Neural-network predictions for materials that may not exist (not first-principles results):

compound; space group; case; functional; energy to exchange two nearby atoms [eV]
trigonal Sr2Mn5Al13Ga3Co4Ag; P-3m1; Ag_Ga + Ga_Ag antisite pair, charge: 0; ML-r²SCAN; 0.0
tetragonal Sc2CoPd; P4/mmm; Co_Pd + Pd_Co antisite pair, charge: 0; ML-r²SCAN; 0.1